ML estimates for known or invented materials

| crystal | space group | system | method | remark | result |
|---|---|---|---|---|---|
| AlInAs2(112) (P-4m2) [zincblende (110)] on top of ScAl3N4(010) (Cm) [wurtzite (11-20)] | - | - | ML-r2SCAN+rVV10 with HSE06 band edges | - | hole barrier from the film into the substrate 1.91 eV |
| amorphous 70.1HfO2·29.9K2O | - | - | ML-r2SCAN+rVV10 | a learned potential made the glass | density 6.50 g cm⁻³ |
| rhombohedral bismuth iodide Bi8I9 | R-3m, no. 166 | migration of the I interstitial, path: the easiest | ML-r2SCAN+rVV10 on a learned potential's paths | - | migration barrier 0.56 eV |
| tetragonal Ca-Sc-Mg compound Ca5ScMg4 | P4/mmm, no. 123 | - | ML-r2SCAN | - | estimated bandgap energy 0.00 eV |
| tetragonal terbium lithium selenide Tb5Li4Se | I4/m, no. 87 | (1 0 0)-oriented surface | ML-r2SCAN+rVV10 | - | γ_surf 0.93 J/m² |
| SrHfO3(010) (Pnma) on InGa3N4(010) (Cm) [wurtzite (11-20)] | - | - | ML-r2SCAN+rVV10 | this method failed a lab check | work per unit area to separate the interface into two free surfaces 2.60 J/m² |
| a-Ge14Si13Sb18S55 | - | - | an ML model of a learned potential | - | density 3.06 g cm⁻³ |
| monoclinic Be3TeS2 | Cc, no. 9 | substitutional Ni impurity at the Be site (NiBe) | ML-r2SCAN with HSE06 band edges | further charges may be stable | (0/+1) defect level above the top of the valence band 0.31 eV |
| C9H9CuNO2S | P21/c | - | ML-r2SCAN+rVV10 | - | effective mass of electrons 13.1 m_0 |
| tetragonal CdGa2SiP4 | I-42m, no. 121 | (1 0 2)-oriented surface | ML-r2SCAN | - | IP 5.63 eV |
| CsSb3O8 | C2/c | - | ML-r2SCAN | - | static relative permittivity 9.5 |
| orthorhombic MgGa2GeP4 | Pmn21, no. 31 | (1 1 0)-oriented surface | ML-r2SCAN | - | IP 5.48 eV |
| KPrTe2(10-14) (R-3m) on top of GaP(110) (F-43m) | - | - | ML-r2SCAN+rVV10 with HSE06 band edges | 4f levels left out | hole barrier from the film into the substrate 0.23 eV |
| triclinic BeIn4Sb4As2 | P1, no. 1 | - | ML-r2SCAN+rVV10 | - | orientation-averaged linear expansion coefficient α(300 K) 6.5 ppm/K |
| Zr2VAl | P4/mmm | - | ML-r2SCAN | - | formation energy from the elements -0.25 eV per atom |
| bilayer Zn3Se4 | - | - | ML-r2SCAN+rVV10 | this method failed a lab check | energy per unit area required to separate the layers 0.337 J/m² |
| interface of InP with InxGa1−xP (x = 0.75) on a (001) AlP substrate | - | - | ML-HSE06 + SOC | this method failed a lab check | hole barrier from the first layer into the second layer 0.08 eV |
| triclinic Sc-Sn compound Sc5Sn | P1, no. 1 | - | ML-r2SCAN | - | plasma frequency 1.56 eV |
| monoclinic MnFe4PSe4 | P2/c, no. 13 | neutral vacant Fe site (VFe), Fe-rich | ML-r2SCAN | - | energy of formation 0.49 eV |
| amorphous Pd80Ta20 oxynitride with 12% N | - | - | ML-r2SCAN+rVV10 | a learned potential made the glass | E 74 GPa |
| monoclinic Ba6ScZn2SeNO7 | P21/c, no. 14 | (0 0 1)-oriented surface, from the bulk band edges | ML-HSE06 | - | IP 2.86 eV |
| LaCu2AlSi | Imm2 | - | ML-r2SCAN | - | G-modulus 57 GPa |
| monoclinic lanthanum aluminum chromium sulfide La2AlCrS6 | P21/c, no. 14 | - | ML-r2SCAN | - | effective mass of electrons 1.15 m_0 |
| rhombohedral KNa2Gd3Te2S4 | R-3m, no. 166 | - | ML-r2SCAN | - | hole effective mass m_h* 0.77 m_0 |